Surrogate-model predictions

crystal, symmetry, case, functional, remark, result
α-quartz SiO2, -, Ge interstitial carrying total charge +4, ML-HSE06, -, activation energy for migration 0.62 eV
2H-AlN, -, nearest-neighbor pair of a beryllium atom occupying an aluminum site and substitutional barium on the aluminum sublattice, ML-predicted HSE06, shallow levels aren't counted, thermodynamic charge transition level (+1/0) from the valence band 0.9 eV
orthorhombic Si2N2O, -, Mn on interstitial sites carrying total charge 0, surrogate r2SCAN, -, migration barrier 0.33 eV
zincite (ZnO), -, La_Zn-Cu_i pair, ML-predicted HSE06, -, binding energy for E_F pinned at the conduction band's bottom -0.33 eV
zinc-blende SiGe, F-43m, "extra N atom between lattice sites paired with the Mn_i defect at nearest-neighbour distance, an ordered alloy", estimated HSE06, -, "energy lowering upon pairing, Mn_i(+1) + N_i(-1) → Mn_i–N_i(0) 1.54 eV"
rutile SnO2, -, interstitial Ga atom carrying total charge +1, ML-estimated r2SCAN, -, diffusion barrier 0.5 eV
alpha-Al2O3, R-3c, W on Al's site next to interstitial H, surrogate HSE06, -, binding energy (positive if they attract) (W_Al(+3) + H_i(+1) → W_Al–H_i(+4)) -1.2 eV
baddeleyite (ZrO2), -, substitutional tantalum on the zirconium sublattice beside selenium substituting for oxygen, ML-HSE06, -, binding energy (positive if they attract) (Fermi level at the conduction band's bottom) 0.55 eV
4H-SiC, -, In substituting for C next to substitutional O on the C sublattice, ML-estimated HSE06, -, association energy for In_C(+1) + O_C(+2) → In_C–O_C(+3) 0.11 eV
anatase TiO2, -, Hf on the Ti sublattice paired with interstitial F at nearest-neighbour distance, ML-estimated HSE06, -, charge-neutral pair binding energy 0.06 eV
rhombohedral LaAlO3, -, Fe on La's site next to Ti on La's site, ML-predicted HSE06, shallow levels aren't counted, position of the -1/-2 level above the VBM 4.56 eV
monoclinic HfO2, -, nearest-neighbor pair of In at a Hf site and I substituting for O, estimated HSE06, -, equilibrium binding energy at the host's own trapped hole's level 1.49 eV
zinc-blende BAs, -, Mg_B-Sb_B pair, estimated HSE06, shallow levels aren't counted, +1/0 thermodynamic level (from VBM) 1.44 eV
bixbyite Y2O3, -, Cl interstitial with charge -1, surrogate r2SCAN, -, kinetic barrier to long-range diffusion 1.64 eV
GaSb, F-43m, "Ca on Ga moving with a neighbouring V_Ga in the -4 charge state, zinc-blende", surrogate r2SCAN, -, diffusion barrier 2.14 eV
GeO2, P42/mnm, "migration of interstitial Br, rutile, charge -1", surrogate HSE06, -, migration barrier 0.53 eV